ML-DFT-r2SCAN predicts that Ni5AlGe (P4/mmm) has a colour CIELAB (L*) of 83.8.
ML-DFT-r2SCAN predicts that Sc2Cu4InGa3 (P-4m2) has a colour CIELAB (L*) of 74.6.
ML-DFT-r2SCAN predicts that Al5Rh3 (P63/mcm) has a colour CIELAB (L*) of 76.7.
ML-DFT-r2SCAN predicts that Y2Ni3Al5 (Ibam) has a colour CIELAB (L*) of 72.6.
ML-DFT-r2SCAN gives Ir2GaTi3 (P-4m2) a colour CIELAB (L*) of 78.3.
ML-r2SCAN+rVV10 gives Tb5As9 (Fdd2) a colour CIELAB (L*) of 72.1.
ML-DFT-r2SCAN predicts that CaTl4Ag (Immm) has a colour CIELAB (L*) of 90.0.
ML-DFT-r2SCAN predicts that Cu3O2Cd3 (Ama2) has a colour CIELAB (L*) of 66.4.
ML-DFT-r2SCAN gives Sn2NbIr (Pmn21) a colour CIELAB (L*) of 76.4.
ML-DFT-r2SCAN predicts that Br2Pt9Zn (P4/mmm) has a colour CIELAB (L*) of 83.1.
ML-DFT-r2SCAN predicts that La2Pd4RuAl3 (P-4m2) has a colour CIELAB (L*) of 80.5.
ML-DFT-r2SCAN gives Ga3BiPO (P21/m) a colour CIELAB (L*) of 72.3.
ML-DFT-r2SCAN predicts that Y2Ti6Cd3Ni3B8 (Pnma) has a colour CIELAB (L*) of 76.6.
ML-DFT-r2SCAN gives Mg2ZnAg (Fm-3m) a colour CIELAB (L*) of 93.8.
ML-DFT-r2SCAN gives Y2Cu7In12 (P-3) a colour CIELAB (L*) of 87.8.
ML-r2SCAN+rVV10 predicts that Sb3O2Bi3 (I4/mmm) has a colour CIELAB (L*) of 81.8.